# Surrogate-model predictions

When WAl₅O₉ (space group P3̄, trigonal) is calculated with ML-r²SCAN, the shear modulus is 144 GPa.

We ran ML-r²SCAN on Ti₃BaC (space group Pm3̄m, cubic) and found that its shear modulus is 47.8 GPa.

We ran ML-r²SCAN on Zn4SeS3 (space group R3m) and found that its shear modulus is 34.5 GPa.

When Y₂GeTe₄ (space group C2/m, monoclinic) is calculated with ML-r2SCAN+rVV10, the shear modulus is 21.3 GPa.

We ran ML-r²SCAN on SnCuPt₂ (space group Pmmn, orthorhombic) and found that its shear modulus is 41.5 GPa.

We ran ML-r²SCAN on Sb₂(SO₄)₃ (antimony sulfate) (space group P2₁/c, monoclinic) and found that its shear modulus is 18.6 GPa.

We ran ML-r²SCAN on ordered YTe₁.₇₅S₀.₂₅ (space group P1̄, triclinic) and found that its shear modulus is 28.0 GPa.

When Bi₂MgAu₂ (space group I4/mmm, tetragonal) is calculated with ML-r2SCAN+rVV10, the shear modulus is 15.0 GPa.